Surrogate-model predictions

η′-Cu6Sn5(001)/L12 NbIr3(100) interface; estimated r2SCAN+rVV10; work of separation: 3.92 J/m^2
tetragonal BaO2(001)/orthorhombic LaCrO3(100) interface; estimated r2SCAN+rVV10; work of separation: 0.86 J/m^2
Fm-3m Pt(111) on Ama2 Sr2SnS4(010); estimated r2SCAN+rVV10 (remark: this method failed a lab check: work of separation); work of separation: 1.12 J/m^2
tetragonal ZrH2(101)/post-perovskite CaPtO3(001) interface; estimated r2SCAN+rVV10 (remark: this method failed a lab check: work of separation); work of separation: 2.82 J/m^2
Cmc21 ZrGeTe4(010) on P4/nmm TmOI(001); estimated r2SCAN+rVV10; work of separation: 0.2 J/m^2
cubic ScN(100)/half-Heusler YNiSb(100) interface; estimated r2SCAN+rVV10; work of separation: 1.32 J/m^2
hexagonal WC(10-10)/cubic MgSe2(100) interface; estimated r2SCAN+rVV10 (remark: this method failed a lab check: work of separation); work of separation: 1.1 J/m^2
cubic CoSi(110)/fcc Ni(100) interface; estimated r2SCAN+rVV10; work of separation: 4.17 J/m^2
rhombohedral Bi(01-12)/cubic SrPd2(111) interface; estimated r2SCAN+rVV10; work of separation: 1.5 J/m^2
hexagonal ScAl3C3(0001)/cubic Ba2MgWO6(111) interface; estimated r2SCAN+rVV10; work of separation: 2.66 J/m^2
Pmmn TaNi3(010) on P42/mnm RuO2(100); estimated r2SCAN+rVV10; work of separation: 4.05 J/m^2
TaN(10-10) (P-62m)/monoclinic LuNbO4(110) interface; estimated r2SCAN+rVV10 (remark: this method failed a lab check: work of separation); work of separation: 2.3 J/m^2
orthorhombic BaZnOS(110)/SiC(110) (F-43m) interface; estimated r2SCAN+rVV10; work of separation: 3.14 J/m^2
orthorhombic ZrGeTe4(010)/monoclinic LaTaO4(100) interface; estimated r2SCAN+rVV10; work of separation: 0.33 J/m^2
Pm-3m ThTe(110) on Cmcm Pd3Te2(010); estimated r2SCAN+rVV10; work of separation: 2.09 J/m^2
tetragonal Pd4Se(100)/hexagonal Cr2AlC(0001) interface; estimated r2SCAN+rVV10; work of separation: 5.16 J/m^2